# Output of a DFT surrogate (not simulated directly)

With ML-HSE06, we obtain for the (100) surface of LuCrBiAsS6 (Pnma) (from the bulk band edges) an ionisation energy of 5.99 eV.

Calculations on SrRu2In9 (P6/mmm) with ML-r2SCAN yield an unscreened plasma frequency of 2.91 eV.

With ML-r2SCAN, we obtain for rhombohedral Zr2Sc8Ge10Se5S (#166) a bulk modulus K of 90 GPa.

Calculations on a-As0.2Te0.27S0.53 with ML-r²SCAN+D3 (remark: a learned potential made the glass) yield a predicted electronic band gap ignoring tail states of 1.38 eV.

Calculations on a neutral vacant Te site in tetragonal Ca2ScAgTe4 (#139) (Te-rich) with ML-r²SCAN+rVV10 yield a defect formation enthalpy ΔH_f of 2.47 eV.

With ML-r2SCAN, we obtain for Re solute in Ta at 600 K a Gibbs free energy of grain boundary segregation of -0.15 eV.

Calculations on triclinic AgIn6Sn (#2) with ML-r2SCAN yield an unscreened plasma frequency of 7.09 eV.

Calculations on monoclinic LaCd2Bi2Br3O5 (#11) with ML-r²SCAN+rVV10 yield an electron effective mass m* of 0.66 m_0.

Calculations on amorphous Si35Sb65 with an ML model of a learned potential yield a mass density (ρ) of 5.07 g cm⁻³.

Calculations on amorphous Si22Sb7Te71 with ML-r²SCAN+D3 (remark: a learned potential made the glass) yield a formation energy of 0.03 eV per atom.

Calculations on H11C15OF (P43) with ML-HSE06+D3 yield a predicted bandgap energy of 3.72 eV.

With ML-r²SCAN, quasi-harmonic to first order, we obtain for tetragonal Pd10Be11In5 (#123) a r²SCAN orientation-averaged coefficient of linear thermal expansion at 300 K of 13.5 ppm/K.

With ML-r2SCAN, we obtain for cubic Zn6WGaN2 (#225) an unscreened plasma frequency of 4.25 eV.

With ML-r²SCAN+rVV10, we obtain for I41/amd Mo2N(100) on Fd-3m Si(110) (remark: this method failed a lab check) an interfacial work of separation of 2.82 J m⁻².

Calculations on the (1 0 1) facet of orthorhombic TbRhGe (#62) with ML-r2SCAN yield a r²SCAN adsorption energy of OH of -1.94 eV.

Calculations on the (112) surface of MgRh2Si2 (I4/mmm) with ML-r2SCAN yield a surface energy γ of 1.47 J m⁻².